A fitted model's guesses for materials that may not exist (not calculations)

ML-r²SCAN gives Al2GeSe4 [P-3m1, No. 164] a bulk modulus of 24.4 GPa.

ML-r2SCAN+U predicts that a neutral Sc vacancy in MgScO3 [Cmcm] (Sc-rich) has a formation enthalpy of 12.88 eV.

ML-r2SCAN with HSE06's shift gives amorphous Ca65W35 oxynitride with 18% N (remark: a learned potential made the glass; this method failed a lab check) a predicted E_g (Tauc) of 4.07 eV.

ML-r2SCAN with HSE06 band edges predicts that calcium-site erbium in CuCaInS3 [Cm, No. 8] (remark: further charges may be stable; 4f levels left out) has a (1+/0) defect level above the top of the valence band of 1.57 eV.

ML-r²SCAN gives crystalline Mo3WN4 in contact with a-ZrO2 (remark: a learned potential made the glass) a W_sep (unrelaxed) of 2.41 J/m2.

ML-r2SCAN+rVV10 with HSE06 band edges predicts that a Mn5Si3-type Ti5Si3 (10-10) contact on orthorhombic LiC (101) (remark: this method failed a lab check) has an electron Schottky barrier of 0.44 eV.

ML-HSE gives potassium-site strontium in KDyS2 [R-3m, No. 166] (remark: further charges may be stable; 4f levels left out) a (1+/0) defect level above the top of the valence band of 3.20 eV.

ML-HSE predicts that a sulfur-on-zirconium antisite in Cu4Zr7S16 [R3m, No. 160] (remark: further charges may be stable) has a (0/1-) defect level above the top of the valence band of 0.74 eV.

ML-r²SCAN gives TiAl deposited on Ga2AsP (110) an interface energy E_int of 0.29 J/m2.

ML-r²SCAN gives the (103) LaCa5Si2 surface [Immm, No. 71] a F adsorption energy (r2SCAN) of -3.37 eV.

ML-r²SCAN predicts that Hf2N2Po [Immm, No. 71] has a predicted band gap of 0.67 eV.

ML-r2SCAN+rVV10 with HSE06 band edges gives Cu (001)/SrO (110) an electron Schottky barrier of 1.71 eV.